Calculated results with some random noise added

zinc-blende GaAs [F-43m], Se on As's site next to a vacancy of Ga by approximate HSE06 hybrid DFT (remark: v_Ga can rearrange into a lower defect) -> E$_{bind}$ ($\mathrm{Se_{As}}$ (q = +1) + $\mathrm{Vac_{Ga}}$ (q = -3) → ($\mathrm{Se_{As}}$-$\mathrm{Vac_{Ga}}$) (q = -2), energy released on pairing) 1.5 eV